Rough figures, taken from calculations and perturbed at random

approximate HSE06 gives C_{Si}-Sb_{Si} in elemental silicon a pairing energy ((C_{Si}-Sb_{Si})^1+ from C_{Si}^0 + Sb_{Si}^1+, positive if bound) of -0.44 eV. approximate HSE06 gives C_{N}-O_{N} in hexagonal boron nitride a pairing energy (neutral defects, positive if bound) of 4 eV. approximate HSE06 gives N_{O}-Sn_{Hf} in monoclinic hafnium dioxide (P21/c) a pairing energy ((N_{O}-Sn_{Hf})^1+ from N_{O}^1+ + Sn_{Hf}^0, positive if bound) of 0.47 eV. approximate HSE06 predicts that Al migration by the interstitial mechanism in ZrSiO4 (I41/amd) (zircon-type, charge +3) has a ΔE_m ([0 0 1] direction) of 0.63 eV. approximate r²SCAN gives interstitial Ta diffusion in gallium monoarsenide (2+ charge state, unpaired electrons: 3) (remark: If the spin changes on the way, to 1 unpaired electrons, the barrier in r2SCAN could be as low as 1.73 eV) a 3D migration barrier of 2.09 eV. approximate HSE06 gives Va_{N}-H_{i} in gallium mononitride (remark: the atom fills the vacancy) a pairing energy ((Va_{N}-H_{i})^2+ from Va_{N}^1+ + H_{i}^1+, positive if bound) of 0.79 eV. approximate HSE06 predicts that S incorporated on the C sublattice adjacent to vanadium incorporated on the Si sublattice in 4H-carborundum has a pairing energy ((S_{C}-vanadium_{Si})^1+ from S_{C}^2+ + vanadium_{Si}^1-, positive if bound) of 1.81 eV. approximate HSE06 predicts that Al_{Ge}-Ga_{Ge} in germanium (remark: Al_Ge–Ga_Ge(-1) may not be converged) has a (1-/2-) level relative to the valence band maximum of 0.72 eV. approximate HSE06 predicts that Y_{Zr}-Y_{Zr} in monoclinic zirconium oxide (P21/c) has a (0/2-) level relative to the valence band maximum of 1.4 eV. approximate HSE06 predicts that Al_{Zn}-Va_{Zn} in zinc monoxide has a pairing energy ((Al_{Zn}-Va_{Zn})^1+ from Al_{Zn}^1+ + Va_{Zn}^0, positive if bound) of 0.44 eV. approximate HSE06 predicts that Hf on Al's site next to a vacancy of O in rhombohedral LaAlO3 (R-3c) has a pairing energy (neutral defects, positive if bound) of 0.43 eV. approximate HSE06 predicts that N_{O}-Ti_{Hf} in hafnon (hafnium(IV) silicate) has a (2+/1+) level relative to the valence band maximum of 1.6 eV.